Rough figures, taken from calculations and perturbed at random

| Formula | Space group | Case | Theory | Remark | Result |
|---|---|---|---|---|---|
| bixbyite yttria | Ia-3 | vanadium diffusing interstitially, q=+2, unpaired electrons: 3 | approximate HSE06 | - | migration barrier (in all three dimensions) 2.14 eV |
| orthorhombic yttrium trifluoride | Pnma | Ta diffusing interstitially, q=+2, unpaired electrons: 1 | approximate r2SCAN | - | migration barrier (along [0 1 0]) 1.73 eV |
| CaF2 | Fm-3m | Al migration by the interstitial mechanism, fluorite-type, charge +1 | approximate r2SCAN | - | migration barrier (in all three dimensions) 0.6 eV |
| zinc blende boron arsenide | F-43m | P–vacancy pair moving on the As sublattice, q=-1, unpaired electrons: 2 | approximate HSE06 | In r2SCAN the search met a form with two or more host atoms on other elements' sites, 4.1 eV under the path's top | migration barrier (in all three dimensions) 6.48 eV |
| wurtzite gallium(III) nitride | P6₃mc | Sn–vacancy pair moving on the Ga sublattice, q=-2 | approximate HSE06 | - | migration barrier (within the (0 0 1) plane) 2.12 eV |
| wurtzite zinc(II) oxide | P6₃mc | Al diffusing interstitially, q=+3 | approximate r2SCAN | In r2SCAN a form with the displaced host atom further from the guest, or the host further rearranged, lies up to 0.3 eV below the lowest compact form | migration barrier (within the (0 0 1) plane) 1.13 eV |
| BN | P63/mmc | C migration by the interstitial mechanism, hexagonal, charge 0, unpaired electrons: 2 | approximate r2SCAN | - | migration barrier (within the (0 0 1) plane) 0.44 eV |
| bulk 2H-molybdenum disulphide | P6₃/mmc | Ca diffusing interstitially, q=+2 | approximate HSE06 | r2SCAN's barrier changed by -0.28 eV from the smaller supercell to the larger, so it may not be converged in the cell's size | migration barrier (within the (0 0 1) plane) 1.4 eV |